Estimated by a model fitted to DFT

ML-estimated r2SCAN+rVV10 predicts that NbRh3(111) on a NbSe2(0001) substrate has an interface separation energy of 2.06 J/m^2.
ML-estimated r2SCAN+rVV10 gives P-6m2 MoP(10-10) on Fm-3m Na2Te(111) (remark: this method failed a lab check: work of separation) an interface separation energy of 0.51 J/m^2.